# Neural-network predictions for known or invented materials

According to ML-HSE06 + SOC, the interface of In0.1875Al0.8125As0.4375Sb0.5625 with Cd0.5625Mg0.4375S0.25Se0.75, coherently strained to (110)-oriented MgSe0.1875Te0.8125 (remark: this method failed a lab check) has an electron barrier from the first layer into the second of -0.60 eV.
At the ML-HSE06 + SOC level, ZnTe/Al0.625Ga0.375As0.3125Sb0.6875 on In0.625Ga0.375As(001) (remark: this method failed a lab check) shows an electron barrier from the first layer into the second of -0.26 eV.
According to ML-HSE06 + SOC, the interface of Al0.5625Ga0.4375As0.5625P0.4375 with Ga0.75Al0.25As, coherently strained to (001)-oriented GaAs (remark: this method failed a lab check) has an electron barrier from the first layer into the second of 0.07 eV.
At the ML-HSE06 + SOC level, the interface of Al0.6875In0.3125As with Al0.375In0.625As, coherently strained to (001)-oriented GaAs (remark: this method failed a lab check) shows an electron barrier from the first layer into the second of -0.31 eV.
At the ML-HSE06 + SOC level, the interface of Ge0.03125Si0.96875 with Al0.375In0.625P, coherently strained to (001)-oriented GaAs (remark: this method failed a lab check) shows an electron barrier from the first layer into the second of 0.79 eV.
According to ML-HSE06 + SOC, the interface of Ga0.125In0.875As with CdSe, coherently strained to (110)-oriented GaSb (remark: this method failed a lab check) has an electron barrier from the first layer into the second of 0.37 eV.
According to ML-HSE06 + SOC, the interface of Ga0.3125Al0.6875Sb with GaSb0.3125As0.6875, coherently strained to (001)-oriented InAs (remark: this method failed a lab check) has an electron barrier from the first layer into the second of -1.01 eV.
At the ML-HSE06 + SOC level, Cd0.625Mg0.375Te/MgTe on CdTe(001) (remark: this method failed a lab check) shows an electron barrier from the first layer into the second of 0.68 eV.